Predictions of a model fitted to DFT for real and hypothetical materials (not first-principles results):

Task: estimate the ML-r2SCAN result for NaScHfSe₄ in #11.
Answer: bulk modulus K 33.9 GPa